Estimates for ideal, clean interfaces

When orthorhombic Y₄C₅(110) deposited on tetragonal PtS(101) is calculated with ML-estimated r2SCAN+rVV10 (remark: this method failed a lab check: work of separation), the work per unit area to separate the interface into two free surfaces is 2.18 J/m2.

We ran ML-estimated r2SCAN+rVV10 on tetragonal AgLaOS(001) deposited on tetragonal LiOH(001) and found that its work per unit area to separate the interface into two free surfaces is 0.55 J/m2.